Machine-learning estimates, not calculations

ML-estimated r2SCAN+rVV10 predicts that ErAs(100) [Fm3̄m] deposited on BaS(100) [Fm3̄m] (remark: this method failed a lab check: work of separation) has an ideal work of separation (W_sep) of 0.5 J/m².
ML-estimated r2SCAN+rVV10 gives HfB₂(101̄1) [P6/mmm] deposited on ScB₂(101̄1) [P6/mmm] an ideal work of separation (W_sep) of 6.1 J/m².
ML-estimated r2SCAN+rVV10 gives CrO₂(101) [P4₂/mnm] deposited on PtIn₂(111) [Fm3̄m] an ideal work of separation (W_sep) of 1.4 J/m².
ML-estimated r2SCAN+rVV10 gives KYS₂(0001) [R3̄m] deposited on Sr₄P₂O(110) [I4/mmm] an ideal work of separation (W_sep) of 0.8 J/m².
ML-estimated r2SCAN+rVV10 gives AgScO₂(112̄0) [R3̄m] deposited on MgF₂(100) [P4₂/mnm] an ideal work of separation (W_sep) of 0.9 J/m².
ML-estimated r2SCAN+rVV10 gives Mo(100) [Im3̄m] deposited on Na₃As(0001) [P6₃/mmc] (remark: this method failed a lab check: work of separation) an ideal work of separation (W_sep) of 1.7 J/m².
ML-estimated r2SCAN+rVV10 gives TaN(112̄0) [P6̄m2] deposited on YCo₅(0001) [P6/mmm] an ideal work of separation (W_sep) of 4 J/m².
ML-estimated r2SCAN+rVV10 gives Pnma AlO2H(100) on Pnnm RuAs2(010) an ideal work of separation (W_sep) of 0.3 J/m².
ML-estimated r2SCAN+rVV10 predicts that V₈N(100) [P4₂/mnm] deposited on LaZn(110) [Pm3̄m] has an ideal work of separation (W_sep) of 3.1 J/m².
ML-estimated r2SCAN+rVV10 predicts that Ta₂Se₃(101̄) [P2₁/m] deposited on TaNi₃(100) [Pmmn] has an ideal work of separation (W_sep) of 1.7 J/m².
ML-estimated r2SCAN+rVV10 gives Fdd2 Y3Ge5(001) on P4/mbm V3B2(100) an ideal work of separation (W_sep) of 3.5 J/m².
ML-estimated r2SCAN+rVV10 predicts that the Au(001)–TiSi-ended Ti₅Si₃(0001) interface (remark: this method has passed no lab check, and failed one on pairs that react) has a separation work of 2.8 J/m².
ML-estimated r2SCAN+rVV10 gives YMg(111) [Pm3̄m] deposited on Mg(101̄0) [P6₃/mmc] an ideal work of separation (W_sep) of 1.7 J/m².
ML-estimated r2SCAN+rVV10 gives RhSi(110) [P2₁3] deposited on Mo₂B(101) [I4/mcm] an ideal work of separation (W_sep) of 4.6 J/m².
ML-estimated r2SCAN+rVV10 predicts that Pm-3m ScAl3(111) on Fm-3m TiN(100) has an ideal work of separation (W_sep) of 1.6 J/m².
ML-estimated r2SCAN+rVV10 gives SrMg(100) [Pm3̄m] deposited on V₃S(110) [I4̄2m] an ideal work of separation (W_sep) of 1.9 J/m².
ML-estimated r2SCAN+rVV10 predicts that LuNbO₄(010) [C2/c] deposited on ZnSiN₂(010) [Pna2₁] has an ideal work of separation (W_sep) of 2.7 J/m².
ML-estimated r2SCAN+rVV10 predicts that LuMg(100) [Pm3̄m] deposited on Cu₃Sn(001) [Pmmn] has an ideal work of separation (W_sep) of 2.7 J/m².
ML-estimated r2SCAN+rVV10 predicts that NbC(100) [Fm3̄m] deposited on SrHg(110) [Pm3̄m] has an ideal work of separation (W_sep) of 1.4 J/m².
ML-estimated r2SCAN+rVV10 predicts that the Al(001)–SrO(001) interface (remark: this method failed a lab check: a work of adhesion's change between two substrates) has a separation work of 1 J/m².
ML-estimated r2SCAN+rVV10 gives TiN(100) [Fm3̄m] deposited on Ti₅Al₂C₃(0001) [R3̄m] an ideal work of separation (W_sep) of 3 J/m².
ML-estimated r2SCAN+rVV10 gives the Ir(001)–MoO₂(1̄01) interface (remark: this method has passed no lab check, and failed one on pairs that react) a separation work of 2.4 J/m².
ML-estimated r2SCAN+rVV10 predicts that TiSi(001) [Pnma] deposited on HoRh(110) [Pm3̄m] has an ideal work of separation (W_sep) of 2.9 J/m².
ML-estimated r2SCAN+rVV10 gives TiCoSb(110) [F4̄3m] deposited on Ge(100) [Fd3̄m] an ideal work of separation (W_sep) of 2.5 J/m².